Surrogate-model predictions

{"compound": "wurtzite ZnO", "system": "F_i-Fe_i pair", "method": "ML-HSE06", "remark": "shallow levels aren't counted", "E_C − ε(+2/+1) [eV]": 1.97}